Machine-learning estimates for real and hypothetical materials:

ML-r2SCAN run on La12FeIr4Pd2Ru in R3 finished: daylight through a 10 nm film = 27.4 %